Estimated by a model fitted to DFT

1. rutile GeO2, platinum interstitial migration, 2+ charge state: estimated r²SCAN migration barrier 1.13 eV